Machine-learning estimates, not calculations

| Crystal | Space group | System | Functional | Result |
|---|---|---|---|---|
| 2H-tungsten disulphide | #194 | N-Be pair (N_S–Be_W) | estimated HSE06 | association energy (Fermi level in the middle of the gap, positive means attraction) -0.54 eV |
| diamond-cubic germanium | #227 | O-B pair (O_Ge–B_Ge) | surrogate HSE06 | association energy (neutral pair from neutral constituents, positive means attraction) 0.73 eV |